These calculated values have been blurred a little, so none is exact

monoclinic ZrO2, Ta-on-Zr substitution next to La occupying one Zr site by approximate HSE06 => transition level above valence band (+1/0) 1.12 eV
HfO2 (Pca21), C substituting for O next to Ta replacing a Hf atom by approximate HSE06 => +3/-1 ionization level above the VBM 3.26 eV
rock-salt MgO, Ga_Mg-Ga_Mg complex by approximate HSE06 => Fermi-level-dependent binding energy at the valence band's top -0.06 eV
wurtzite ZnO (P63mc), Sn_Zn substitutional defect next to Si on the Zn sublattice by approximate HSE06 (remark: Si_Zn–Sn_Zn(+4) may not be converged) => binding energy (positive if they attract) (Si_Zn(+2) + Sn_Zn(+2) → Si_Zn–Sn_Zn(+4)) -1.48 eV